Approximate values from a learned model for known or invented materials (not simulated directly).

[ML-r2SCAN+rVV10] InGaAs2 [P-4m2], (001) surface, from the bulk band edges: ionization energy = 4.76 eV
[ML-r2SCAN] gallium rhodium oxide (GaRhO3) [Pnma], (010) facet, from the bulk band edges: ionization energy = 6.15 eV
[ML-HSE06] (101)-oriented HgAg2GeSe2S2 surface [C2], from the bulk band edges: ionization energy = 6.09 eV
[ML-r2SCAN] cesium aluminum iridium oxide (Cs3AlIr2O7) [C2/c], (10-1) facet, from the bulk band edges: ionization energy = 3.14 eV
[ML-r2SCAN] (0001)-oriented LuScCO surface [R-3m], from the bulk band edges: ionization energy = 3.65 eV
[ML-HSE06] (012)-oriented C6H12ClNO3 surface [P2_1], from the bulk band edges: ionization energy = 7.34 eV
[ML-r2SCAN+rVV10] lithium niobium sulfide (Li3NbS4) [I-42m], (100) facet, from the bulk band edges: ionization energy = 6.69 eV
[ML-HSE06] (110)-oriented GeRh2F8 surface [C2/c], from the bulk band edges: ionization energy = 8.25 eV